Machine-learning estimates, not calculations

## rutile TiO2, single C interstitial as a nearest neighbour of an extra Be atom between lattice sites
estimated HSE06 results
binding energy (Fermi level at mid-gap): -0.02 eV

## 3C-SiC, S_C-N_i pair
ML-estimated HSE06 results
neutral binding energy: 1.47 eV

## diamond cubic Si, interstitial Fe atom adjacent to Si at an interstitial site
ML-predicted HSE06 results
neutral binding energy: 1.55 eV

## wurtzite ZnO, Ga_Zn substitutional defect paired with a single Fe interstitial at nearest-neighbour distance
estimated HSE06 results
energy gain upon Ga_Zn(+1) + Fe_i(0) → Ga_Zn–Fe_i(+1): -0.08 eV

## zinc-blende InP, Ga at a P site paired with a Se atom occupying a P site
surrogate HSE06 results
binding energy for E_F pinned at the valence band's top: -0.29 eV

## HfZrO4 (Pc), complex of C at an O site and Mn at a Hf site, an ordered alloy
estimated HSE06 results
binding energy for all-neutral constituents: 3.73 eV

## α-Al2O3, As_Al-N_O pair
estimated HSE06 results
binding energy for E_F pinned at the conduction band's bottom: -0.66 eV

## low quartz (SiO2), Fe on the Si sublattice and a vacancy left by a missing Si atom side by side
ML-HSE06 results
neutral-state association energy: 1.69 eV

## 2H-WSe2, vacancy on the selenium site beside potassium at a tungsten site
estimated HSE06 results
neutral-state association energy: 1.86 eV

## zinc-blende GaAs, Na on the Ga site paired with an extra, interstitial H atom
ML-HSE06 results
complex binding energy with E_F at the valence band's top: 0.97 eV

## monoclinic HfO2, La on Hf's site next to Si on O's site
ML-predicted HSE06 results
binding energy for all-neutral constituents: 3.15 eV

## C-type Sc2O3, Hf on Sc's site next to Ni on Sc's site
ML-predicted HSE06 results
binding energy for all-neutral constituents: 4.05 eV

## Ge-I, complex of a B atom occupying a Ge site and a Sb atom occupying a Ge site
ML-HSE06 results
reaction energy gain for B_Ge(-1) + Sb_Ge(+1) → B_Ge–Sb_Ge(0): 0.34 eV

## InGaZnO4 (P2/m), Fe_Zn-Sc_Ga complex, an ordered alloy
ML-estimated HSE06 results
binding energy of the neutral pair: 0.1 eV

## zinc-blende GaP (F-43m), Y_Ga substitutional defect in the first coordination shell of Be substituting for Ga
ML-HSE06 results
neutral complex dissociation energy: 0.15 eV

## bixbyite Y2O3, nearest-neighbor pair of substitutional nitrogen on the oxygen sublattice and a N_O substitution
ML-HSE06 results
energy lowering upon pairing, N_O(0) + N_O(+1) → N_O–N_O(+1): 2.47 eV

## cubic BN, interstitial F next to Be substituting for B
ML-predicted HSE06 results
fixed-charge binding energy for Be_B(-1) + F_i(+1) → Be_B–F_i(0): 1.71 eV

## zinc-blende ZnTe, one Fe atom in place of a host Zn atom as a nearest neighbour of O substituting for Te
surrogate HSE06 results
charge-conserving binding energy for Fe_Zn(0) + O_Te(0) → Fe_Zn–O_Te(0): 0.26 eV

## rutile SnO2 (P42/mnm), extra Cr atom between lattice sites directly beside Hf at a site normally held by Sn
ML-HSE06 results
binding energy (positive if they attract) (Fermi level at mid-gap): 0.26 eV

## cuprite Cu2O, Ti replacing a Cu atom paired with an O vacancy
ML-predicted HSE06 results
binding energy in the neutral charge state: 0.23 eV

## monoclinic ZrO2 (P21/c), Si_O substitutional defect and one Lu atom in place of a host Zr atom on neighbouring sites
surrogate HSE06 results
Fermi-level-dependent binding energy at the host's own trapped hole's level: 1.05 eV

## In0.5Ga0.5As, with In and Ga in alternate (001) planes (the real alloy is mostly random), Ca on In's site next to Sc on Ga's site
surrogate HSE06 results
binding energy (positive if they attract) (Fermi level at the valence band's top): -0.07 eV

## β-Ga2O3 (C2/m), nearest-neighbour pair of the O vacancy and the I-on-O substitution
ML-HSE06 results
energy lowering upon pairing, I_O(+1) + v_O(+2) → I_O–v_O(+3): 0.08 eV

## hafnon, HfSiO4, Cl at a site normally held by O directly beside the La_Hf substitutional defect
ML-estimated HSE06 results
energy lowering upon pairing, Cl_O(+1) + La_Hf(-1) → Cl_O–La_Hf(0): 0.62 eV

## wurtzite GaN, Si on Ga's site next to interstitial Be
estimated HSE06 results
binding energy in the neutral charge state: -0.2 eV

## cubic BAs (F-43m), Ti on B's site next to interstitial vanadium (V, which isn't a vacancy)
ML-estimated hybrid DFT (HSE06) results
binding energy (EF = Ev + Eg/2, positive = bound): 0.52 eV

## cubic In2O3, single Fe interstitial and an extra Fe atom between lattice sites side by side
ML-predicted HSE06 results
energy released by the reaction Fe_i(0) + Fe_i(+1) → Fe_i–Fe_i(+1): 0.36 eV

## zinc-blende SiGe, As on Ge's site next to interstitial Li, an ordered alloy
ML-predicted HSE06 results
binding energy (positive if they attract) (As_Ge(+1) + Li_i(+1) → As_Ge–Li_i(+2)): -0.37 eV

## alpha-quartz GeO2 (P3121), single F interstitial next to a single K interstitial
surrogate HSE06 results
pair binding energy at total charge +2: -0.36 eV

## zinc-blende ZnSe, P_Zn-Re_Zn complex
ML-estimated HSE06 results
energy lowering upon pairing, P_Zn(+1) + Re_Zn(0) → P_Zn–Re_Zn(+1): 0.35 eV